Crystal; Symmetry; System; Theory; Isotopically pure lattice thermal conductivity [W/(m K)]
Ba2 O6 Sc1 Y1; P4₂/m; T = 300 K; ML-r2SCAN+U; 2.48
Cu2 Li3 O6 Sb1; C2/m; T = 300 K; ML-r2SCAN+U; 4.0